Estimates from a network trained on simulations for known or invented materials (not simulated directly)

ML-r2SCAN run on Ba2Ag2NiO2S2 (space group I4/mmm) finished: bulk modulus = 74 GPa
ML-r2SCAN run on Ag4Mn3Ir (space group P2/m, No. 10) finished: formation energy = -0.06 eV/atom
ML-r2SCAN run on La2Ti2AgSe3S (space group Imm2, No. 44) finished: predicted band gap = 0.00 eV
ML-r2SCAN+rVV10 run on Ag3CuGe2Te6 (space group P-1, No. 2), (001) slab finished: ionization energy = 5.07 eV
ML-r2SCAN+rVV10 run on B6As(10-11) [R-3m] with a ZnO(0001)A [P63mc] overlayer, fit 2 (remark: this method failed a lab check) finished: work of separation = 2.95 J/m²
ML-r2SCAN+rVV10 run on K3TlAu6S5 (space group P31m, No. 157) finished: hole mass = 2.05 m_e
ML-r2SCAN+rVV10 run on amorphous La54Hf46 oxynitride with 44% N (remark: a learned potential made the glass) finished: density = 7.66 g/cm³
ML-r2SCAN run on Zn3Cr15Pd2 (space group P-31m, No. 162), (11-21) slab finished: work function = 4.15 eV
ML-r2SCAN run on RhNiGa2 (space group P4/mmm, No. 123), (102) slab finished: adsorption energy of H2O by r2SCAN = -0.42 eV
ML-r2SCAN run on ordered Hf1.5Zr0.5InNi2Sb (space group P212121, No. 19) finished: static dielectric constant = 27.0
ML-r2SCAN with HSE06 band edges run on O-terminated diamond(110) with a TiNi overlayer (remark: this method failed a lab check) finished: electron barrier = 3.10 eV
ML-r2SCAN+rVV10 run on amorphous In52La48 oxide (remark: a learned potential made the glass) finished: formation energy = -2.71 eV/atom
ML-r2SCAN+rVV10 run on HfO2(001) [P42/nmc] with a ScPt(110) [Pm-3m] overlayer (remark: this method failed a lab check) finished: work of separation = 1.93 J/m²
ML-r2SCAN run on Cu4Zn3Ga2 (space group P4/mmm, No. 123), (112) slab finished: work function = 4.59 eV
ML-r2SCAN run on Hf2MoB6 (space group P6/mmm, No. 191), (20-21) slab finished: adsorption energy of N by r2SCAN = -1.52 eV
ML-r2SCAN run on PtBiTe (space group P213, No. 198), (110) slab finished: surface energy = 0.59 J/m2
ML-GW (G₀W₀@HSE06) run on MgIn2SiP4 (space group I-42m) finished: predicted band gap = 2.60 eV
an ML model of the study of adsorption in HSE06 (starting from r2SCAN+rVV10's structures) run on YPtAu2 (space group I4/mmm, No. 139), (213) slab finished: adsorption energy of S by HSE06 = -1.57 eV
ML-HSE06 + SOC run on ZnO/AlxGa1−xN (x = 0.125) interface, pseudomorphic on In0.25Ga0.75N(0001) (remark: this method failed a lab check) finished: hole barrier from the first layer into the second = 0.03 eV
ML-r2SCAN+rVV10 run on melt-quenched amorphous Te55S26Ge19 (remark: a learned potential made the glass) finished: Young's modulus = 18.1 GPa
ML-r2SCAN with HSE06 band edges run on Si(110) with a Ni4B3 overlayer (remark: this method failed a lab check) finished: electron barrier = 0.52 eV
ML-HSE06 run on WRe2Ge (space group Fm-3m, No. 225) finished: formation energy = 0.17 eV/atom
ML-r2SCAN+rVV10 with HSE06 band edges run on KMgF3(100) [Pm-3m]/AlInN2(010) [Pmc21] [wurtzite (10-10)] interface, fit 2 finished: valence offset (film less substrate) = -4.03 eV
ML-r2SCAN run on LiCu3Si2O6 (space group C2/m), temperature: 300 finished: mean lattice thermal conductivity with one isotope of each element at 300 K by the Boltzmann equation in r2SCAN = 26.2 W/(m K)
ML-RPBE run on Pr2Sr2I (space group P63/mmc, No. 194), (0001) slab finished: adsorption energy of O by RPBE = -2.75 eV
ML-r2SCAN run on Sn3Pt on amorphous ZrO2 (remark: a learned potential made the glass; this method failed a lab check) finished: effective work function = 4.27 eV
ML-r2SCAN+rVV10 run on PbS(100) [Fm-3m] with a Ni2Si(001) [Pnma] overlayer (remark: this method failed a lab check) finished: work of separation = 1.53 J/m²
ML-r2SCAN+rVV10 run on ML PbI2/Y(10-10) interface finished: unrelaxed work of separation = 3.29 J/m²
ML-r2SCAN run on YHfB3Sb (space group P-6m2, No. 187) finished: bulk modulus = 128 GPa
ML-r2SCAN+U run on CsCeP4O12 (space group P21, No. 4), 300 K finished: isotopically pure lattice thermal conductivity = 1.07 W/(m K)
ML-r2SCAN+D4 run on Lu2HfC (space group R-3m, No. 166) finished: shear modulus = 47.2 GPa
ML-r2SCAN run on RaCrF7 (space group P21/m) finished: shear modulus = 14.5 GPa